Neural-network predictions for real and hypothetical materials

Task: estimate the ML-r2SCAN shifted to the HSE06 gap result for MgLiO4 (space group Pnc2).
Answer: birefringence in the long-wavelength limit 0.31

Task: estimate the ML-r2SCAN+rVV10 result for InSiS3 (space group C2/m).
Answer: universal anisotropy index (5G_V/GR + KV/KR − 6) 3.6

Q: What does ML-DFT-r2SCAN give for Sc3SeS2 (space group P63/mmc)?
A: The rms Fermi velocity ⟨v_F²⟩^(1/2) is 3.92 ×10⁵ m/s.

Task: estimate the ML-DFT-r2SCAN result for LaYMg6Zn16 (space group P-62m).
Answer: speed of sound (longitudinal) 4.68 km/s

Task: estimate the ML-r2SCAN+rVV10 result for YGaTe2 (space group R-3m).
Answer: real part of the dielectric function at 633 nm 17.0

Task: estimate the ML-DFT-r2SCAN result for CN (space group P6_3/mmc).
Answer: conduction-band Fröhlich electron–phonon coupling constant 0.366

Q: What does ML-DFT-r2SCAN give for Ca2SnO4 (calcium orthostannate) (space group Imma)?
A: The estimated lowest direct energy gap with spin–orbit effects is 3.11 eV.

Q: What does ML-r2SCAN+rVV10 give for SiAs2Te4 (space group R-3m)?
A: The average acoustic velocity is 2.42 km/s.